Surrogate-model predictions

monoclinic Ta2Se3(10-1) grown on tetragonal Sn(100) / ML-predicted r2SCAN+rVV10 / work of interfacial separation 0.49 J/m2
tetragonal TaO2(110) grown on tetragonal PrOCl(001) / ML-predicted r2SCAN+rVV10 (remark: this method failed a lab check: work of separation) / work of interfacial separation 0.55 J/m2
cubic ZrRh3(110) grown on cubic SiC2N4(110) / ML-predicted r2SCAN+rVV10 (remark: this method failed a lab check: work of separation) / work of interfacial separation 1.72 J/m2
bcc Cs(110) grown on cubic SrCl2(111) / ML-predicted r2SCAN+rVV10 (remark: this method failed a lab check: work of separation) / work of interfacial separation 0.2 J/m2
monoclinic PbTi3O7(100) grown on cubic RbCaF3(110) / ML-predicted r2SCAN+rVV10 / work of interfacial separation 0.54 J/m2
cubic Fe(111) grown on orthorhombic PdSi(101) / ML-predicted r2SCAN+rVV10 / work of interfacial separation 3.98 J/m2
Fm-3m LaH2(110) on I-42m Ag2ZnSnS4(001) / ML-predicted r2SCAN+rVV10 (remark: this method failed a lab check: work of separation) / work of interfacial separation 1.48 J/m2
cubic RuSi(100) grown on monoclinic Y2GeO5(110) / ML-predicted r2SCAN+rVV10 / work of interfacial separation 1.6 J/m2
rock-salt ThSe(100) grown on cubic HfC(100) / ML-predicted r2SCAN+rVV10 / work of interfacial separation 1.3 J/m2
rutile RuO2(110) grown on tetragonal TaP(101) / ML-predicted r2SCAN+rVV10 / work of interfacial separation 2.75 J/m2
P213 CoSi(110) on Pm-3n Nb3Te(110) / ML-predicted r2SCAN+rVV10 / work of interfacial separation 4.97 J/m2
I4/mcm Ta2B(211) on Fm-3m Co(110) / ML-predicted r2SCAN+rVV10 / work of interfacial separation 4.5 J/m2
hexagonal LaGa2(0001) grown on orthorhombic NiGe(001) / ML-predicted r2SCAN+rVV10 / work of interfacial separation 2.51 J/m2
tetragonal WO3(001) grown on rhombohedral CaCN2(01-12) / ML-predicted r2SCAN+rVV10 / work of interfacial separation 0.49 J/m2
P-6m2 WC(10-10) on P42/mnm MgF2(100) / ML-predicted r2SCAN+rVV10 (remark: this method failed a lab check: work of separation) / work of interfacial separation 0.48 J/m2
orthorhombic NiSi(111) grown on hexagonal CuScO2(10-10) / ML-predicted r2SCAN+rVV10 (remark: this method failed a lab check: work of separation) / work of interfacial separation 1.44 J/m2
P42/mnm IrO2(101) on Fm-3m Co(111) / ML-predicted r2SCAN+rVV10 / work of interfacial separation 3.31 J/m2
bcc Cr(110) grown on orthorhombic Cs2P3(111) / ML-predicted r2SCAN+rVV10 (remark: this method failed a lab check: work of separation) / work of interfacial separation 1.5 J/m2
hexagonal TaB2(0001) grown on L12 ThRh3(100) / ML-predicted r2SCAN+rVV10 / work of interfacial separation 5.99 J/m2
bcc Mo(110) grown on orthorhombic CoGe2(111) / ML-predicted r2SCAN+rVV10 / work of interfacial separation 3.61 J/m2
cubic MgAu(110) grown on orthorhombic AuSn4(110) / ML-predicted r2SCAN+rVV10 / work of interfacial separation 1.28 J/m2
rhombohedral CaSnF6(01-12) grown on antifluorite K2S(111) / ML-predicted r2SCAN+rVV10 / work of interfacial separation 0.32 J/m2
P4/mmm FePt(001) on R-3m HgIn(11-20) / ML-predicted r2SCAN+rVV10 / work of interfacial separation 2.69 J/m2
Pt3Sn(111) on a Ti-terminated Ti2AlN(0001) substrate / ML-predicted r2SCAN+rVV10 (remark: this method has passed no lab check, and failed one on pairs that react) / work of separation (WoS) 5.1 J/m2
Pm-3m VTc(110) on Fm-3m Rh(100) / ML-predicted r2SCAN+rVV10 / work of interfacial separation 5.69 J/m2
P6222 NbGe2(10-10) on P213 PtAl(100) / ML-predicted r2SCAN+rVV10 / work of interfacial separation 2.44 J/m2
P4/nmm CuMnAs(001) on Pnma NaMgF3(010) / ML-predicted r2SCAN+rVV10 (remark: this method failed a lab check: work of separation) / work of interfacial separation 0.72 J/m2
cubic ScPt3(111) grown on orthorhombic Cu3Sn(100) / ML-predicted r2SCAN+rVV10 / work of interfacial separation 3.38 J/m2
cubic Co2MnSi(111) grown on α-Ga(001) / ML-predicted r2SCAN+rVV10 / work of interfacial separation 3.54 J/m2
AlB2-type ThNi2(10-10) grown on orthorhombic W2C(010) / ML-predicted r2SCAN+rVV10 / work of interfacial separation 5.19 J/m2
hexagonal Zn(0001) grown on tetragonal V5Si3(100) / ML-predicted r2SCAN+rVV10 / work of interfacial separation 3.2 J/m2
cubic Ni3Ge(111) grown on orthorhombic IrGe(001) / ML-predicted r2SCAN+rVV10 / work of interfacial separation 3.01 J/m2